crystal; space group; system; functional; remark; result
trirutile ZnTa2O6; -; N atom occupying an O lattice site, at the allowed chemical potentials that minimize its formation energy; ML-r²SCAN with HSE06 band edges; further charges may be stable; formation energy with Fermi level in mid gap 1.8 eV
MgPdO2; No. 152; O self-interstitial, at the allowed chemical potentials that minimize its formation energy; ML-r²SCAN with HSE06 band edges; further charges may be stable; formation energy with Fermi level in mid gap 1.8 eV
Sn2S3; No. 62; As atom occupying a S lattice site, at the allowed chemical potentials that minimize its formation energy; ML-r²SCAN+rVV10 with HSE06 band edges; further charges may be stable; formation energy with Fermi level in mid gap 0.7 eV
SrCaZn2As3; No. 12; interstitial H; an ML model of the study of a defect (r²SCAN, against HSE06's band edges); further charges may be stable; defect's formation energy in mid-gap, under the growth that favours it 1.3 eV
Ca2Hf7O16; R-3; La on Ca's site, in the growth that favours it most; ML-r²SCAN with HSE06 band edges; further charges may be stable; formation energy with Fermi level in mid gap -1.4 eV
Mg4Ta2O9; P-3c1; interstitial Cu; an ML model of the study of a defect (r²SCAN, against HSE06's band edges); further charges may be stable; defect's formation energy in mid-gap, under the growth that favours it 2.5 eV
Na3Cr2TiSe6; No. 12; Cr vacancy, at the allowed chemical potentials that minimize its formation energy; ML-r²SCAN+rVV10 with HSE06 band edges; further charges may be stable; formation energy with Fermi level in mid gap 1.1 eV
Cs2Pt3US6; Fmmm; P on S's site, in the growth that favours it most; ML-r²SCAN with HSE06 band edges; further charges may be stable; formation energy with Fermi level in mid gap 1.4 eV
HfTiO4; No. 2; C atom occupying an O lattice site, at the allowed chemical potentials that minimize its formation energy; ML-r²SCAN with HSE06 band edges; further charges may be stable; formation energy with Fermi level in mid gap 3.3 eV
Cu2HgGeS4; No. 31; Ni atom occupying a Cu lattice site, at the allowed chemical potentials that minimize its formation energy; ML-r²SCAN with HSE06 band edges; further charges may be stable; formation energy with Fermi level in mid gap 0.5 eV
Cd4TeSe3; No. 215; Sb atom occupying a Te lattice site, at the allowed chemical potentials that minimize its formation energy; ML-r²SCAN+rVV10 with HSE06 band edges; further charges may be stable; formation energy with Fermi level in mid gap 1.0 eV
Mg3Al2N4; No. 15; Al vacancy, at the allowed chemical potentials that minimize its formation energy; ML-r²SCAN with HSE06 band edges; further charges may be stable; formation energy with Fermi level in mid gap 4.2 eV
HgZn2Se3; Cc; Zn vacancy; an ML model of the study of a defect (r²SCAN, against HSE06's band edges, with one trapped carrier's self-interaction removed); further charges may be stable; defect's formation energy in mid-gap, under the growth that favours it 1.2 eV
CaZrS3; No. 62; Nb atom occupying a Zr lattice site, at the allowed chemical potentials that minimize its formation energy; ML-r²SCAN with HSE06 band edges; further charges may be stable; formation energy with Fermi level in mid gap 0.5 eV
Ra2B2O5; No. 2; B vacancy, at the allowed chemical potentials that minimize its formation energy; ML-r²SCAN with HSE06 band edges; further charges may be stable; formation energy with Fermi level in mid gap 2.3 eV
Ba3Al3Ge2TaO14; P321; W on Ta's site, in the growth that favours it most; ML-r²SCAN with HSE06 band edges; further charges may be stable; formation energy with Fermi level in mid gap 0.0 eV